ML estimates (not calculations)

formula, space group, functional, resistivity times mean free path along best axis [×10⁻¹⁶ Ω m²]
Nb4Ti4Zr2Te5C7, R3m, ML-r²SCAN, 31.2
CaFe2GeC, Cmcm, ML-r²SCAN, 21.9